Approximate values from a learned model

| crystal | symmetry | theory | vt [km s⁻¹] |
|---|---|---|---|
| CaMgAgIn | F-43m, #216 | ML-r²SCAN | 1.8 |
| TiWO4 | Cmmm | ML-r2SCAN+U | 3.7 |